Rough figures, taken from calculations and perturbed at random

Task: estimate the approximate HSE06 result for the Ga_Si-Cu_i pair in α-quartz SiO2.
Answer: binding energy (positive if they attract) (Ga_Si(0) + Cu_i(+1) → Ga_Si–Cu_i(+1)) 2.99 eV

Q: What does approximate HSE06 give for the Al_Si-Zn_Si pair in diamond cubic Si (Fd-3m)?
A: The binding energy (positive if they attract) (between neutral defects) is 1.34 eV.

Task: estimate the approximate HSE06 result for the nearest-neighbour configuration of Be on the Si sublattice and B at a site normally held by Si in 4H-SiC.
Answer: binding energy with the Fermi level at mid-gap -0.18 eV

Q: What does approximate HSE06 give for the F_O-Nb_Hf complex in monoclinic HfO2?
A: The charge-neutral pair binding energy is 1.2 eV.

Q: What does approximate HSE06 give for an interstitial H atom immediately neighbouring N occupying one O site in bixbyite In2O3 (Ia-3)?
A: The Fermi-level-dependent binding energy at mid-gap is 0.47 eV.

Q: What does approximate HSE06 give for the Li_Zn-V_In complex in InGaZnO4 (P2/m) (an ordered alloy) (remark: Li_Zn–v_In(0) can rearrange into a lower defect; the host may rearrange around Li_Zn–v_In(0); Li_Zn–v_In can rearrange into a lower defect; the host may rearrange around v_In(0))?
A: The energy gain upon Li_Zn(0) + v_In(0) → Li_Zn–v_In(0) is 0.9 eV.

Task: estimate the approximate HSE06 result for Cl on S's site next to W on Mo's site in molybdenite (MoS2) (P63/mmc).
Answer: energy gain upon Cl_S(+1) + W_Mo(0) → Cl_S–W_Mo(+1) -0.05 eV

Q: What does approximate HSE06 give for carbon on the nitrogen site next to a vacant boron site in cubic BN (remark: C_N–v_B(-3) may not be converged; C_N–v_B can rearrange into a lower defect; v_B(-3) may not be converged)?
A: The binding energy (positive if they attract) (Fermi level at the conduction band's bottom) is -3.39 eV.

Q: What does approximate HSE06 give for a vacancy on the gallium site paired with an extra, interstitial hydrogen atom in wurtzite GaN?
A: The binding energy associated with v_Ga(0) + H_i(+1) → v_Ga–H_i(+1) is 2.78 eV.

Q: What does approximate HSE06 give for Mg on Si's site next to interstitial O in beta-Si3N4 (P63/m) (remark: Mg_Si–O_i can rearrange into a lower defect; the host may rearrange around O_i(-2))?
A: The binding energy (Fermi level at mid-gap) is -0.6 eV.

Q: What does approximate HSE06 give for a chlorine atom occupying an oxygen site paired with a V_O vacancy in Cu2O (Pn-3m)?
A: The stabilization energy of the pair in Cl_O(+1) + v_O(0) → Cl_O–v_O(+1) is 0.44 eV.

Q: What does approximate HSE06 give for a single Se atom replacing As with the S-on-As substitution as its nearest neighbour in zinc-blende GaAs?
A: The binding energy when E_F lies at the valence band's top is -0.52 eV.

Q: What does approximate HSE06 give for a nearest-neighbor pair of a vacant O site and Si substituting for La in hexagonal La2O3?
A: The binding energy (positive if they attract) (Si_La(+1) + v_O(+1) → Si_La–v_O(+2)) is 0.7 eV.

Task: estimate the approximate HSE06 result for a complex of C on the O site and Mg replacing a Ga atom in beta-Ga2O3 (remark: the host may rearrange around C_O–Mg_Ga(+1); the host may rearrange around C_O(+2)).
Answer: binding energy of the pair in charge state +1 1.03 eV

Q: What does approximate HSE06 give for Sc on Ti's site next to Sc on Ti's site in antiferrodistortive SrTiO3 (remark: sensitive to the host's soft mode; the perfect host can distort, which the reference lacks)?
A: The binding energy, neutral complex from neutral partners is 0.2 eV.

Q: What does approximate HSE06 give for the Si_Zr-Y_Zr pair in m-ZrO2 (remark: some electrons of Si_Zr–Y_Zr(-3) may be the host's own; some electrons of Si_Zr(-2) may be the host's own)?
A: The association energy for Si_Zr(-2) + Y_Zr(-1) → Si_Zr–Y_Zr(-3) is 0.31 eV.

Q: What does approximate HSE06 give for one Ta atom in place of a host Hf atom adjacent to the La-on-Hf substitution in HfZrO4 (Pc) (an ordered alloy) (remark: the host may rearrange around La_Hf–Ta_Hf(+2); the host may rearrange around La_Hf(+1))?
A: The energy lowering upon pairing, La_Hf(+1) + Ta_Hf(+1) → La_Hf–Ta_Hf(+2) is -0.06 eV.

Q: What does approximate HSE06 give for a single Si vacancy with interstitial H as its nearest neighbour in zinc-blende SiGe (an ordered alloy)?
A: The binding energy in the neutral charge state is 2.56 eV.

Task: estimate the approximate HSE06 result for a complex of a S atom occupying a N site and substitutional Zr on the Al sublattice in wurtzite AlN (P63mc).
Answer: fixed-charge binding energy (q = +1) 0.57 eV

Q: What does approximate HSE06 give for a nearest-neighbor pair of Zn in place of one In atom and N on the P site in zinc-blende InP?
A: The binding energy when E_F lies at the valence band's top is -0.13 eV.

Q: What does approximate HSE06 give for an empty C lattice site as a nearest neighbour of substitutional Al on the C site in diamond?
A: The binding energy (positive if they attract) (between neutral defects) is 6.88 eV.

Task: estimate the approximate HSE06 result for the Bi_Ge-C_Ge complex in diamond-cubic Ge.
Answer: equilibrium binding energy at mid-gap 0.02 eV

Q: What does approximate HSE06 give for the 1NN complex of one Be atom in place of a host B atom with a single Si atom replacing As in zinc-blende BAs?
A: The complex binding energy, Be_B(-1) + Si_As(-1) + 2 h⁺ → Be_B–Si_As(0) is 0.25 eV.

Task: estimate the approximate HSE06 result for the Y_Al-Zn_Al pair in alpha-Al2O3 (R-3c).
Answer: fixed-charge binding energy (q = -1) -0.26 eV

Task: estimate the approximate HSE06 result for a Ca_La substitution next to the Al vacancy in rhombohedral LaAlO3 (R-3c) (remark: the host may rearrange around Ca_La–v_Al(0)).
Answer: binding energy in the neutral charge state 1.45 eV

Q: What does approximate HSE06 give for the V_Se-H_i pair in zinc-blende ZnSe (F-43m)?
A: The binding energy (positive if they attract) (Fermi level at mid-gap) is 1.77 eV.

Task: estimate the approximate HSE06 result for N on O's site next to Sb on Sn's site in rutile SnO2 (P42/mnm).
Answer: complex binding energy, N_O(0) + Sb_Sn(+1) → N_O–Sb_Sn(+1) 0.44 eV